# Values estimated by a neural network for possibly hypothetical materials

When the single-layer zirconium nitride chloride/silver(110) interface is calculated with ML-r2SCAN+rVV10, the unrelaxed W_sep is 0.47 J m⁻².
When monolayer Bi2Te3 on As(01-12) is calculated with ML-r2SCAN+rVV10, the unrelaxed W_sep is 0.33 J m⁻².
When the single-layer phosphorene/vanadium disulfide interface is calculated with ML-r2SCAN+rVV10, the unrelaxed W_sep is 0.33 J m⁻².
When the single-layer h-BN/nickel disilicide (111) interface is calculated with ML-r2SCAN+rVV10, the unrelaxed W_sep is 0.28 J m⁻².
When the single-layer WSSe (Se side down)/iridium ditelluride interface is calculated with ML-r2SCAN+rVV10, the unrelaxed W_sep is 0.31 J m⁻².
We ran ML-r2SCAN+rVV10 on the single-layer tin monoxide/vanadium disulfide interface and found that its unrelaxed W_sep is 0.26 J m⁻².
When the single-layer lead iodide/nickel(100) interface is calculated with ML-r2SCAN+rVV10, the unrelaxed W_sep is 1.82 J m⁻².
We ran ML-r2SCAN+rVV10 on monolayer GaS on PdBi2 and found that its unrelaxed W_sep is 0.25 J m⁻².
When the single-layer hafnium diselenide/molybdenum disilicide (110) interface is calculated with ML-r2SCAN+rVV10, the unrelaxed W_sep is 0.74 J m⁻².
When monolayer TiS3 on Au(111) is calculated with ML-r2SCAN+rVV10, the unrelaxed W_sep is 0.64 J m⁻².
When monolayer Sb2Te3 on Ti2CCl2 is calculated with ML-r2SCAN+rVV10, the unrelaxed W_sep is 0.22 J m⁻².
We ran ML-r2SCAN+rVV10 on the single-layer platinum ditelluride/ruthenium(10-10) interface and found that its unrelaxed W_sep is 2.34 J m⁻².
We ran ML-r2SCAN+rVV10 on monolayer BiOCl on Bi(0001) and found that its unrelaxed W_sep is 0.26 J m⁻².
We ran ML-r2SCAN+rVV10 on monolayer ZrS3 on Sn(100) and found that its unrelaxed W_sep is 0.36 J m⁻².
When the single-layer bismuth telluride/tantalum carbide (100) interface is calculated with ML-r2SCAN+rVV10, the unrelaxed W_sep is 0.67 J m⁻².
When monolayer TiS3 on Ru(10-11) is calculated with ML-r2SCAN+rVV10, the unrelaxed W_sep is 4.17 J m⁻².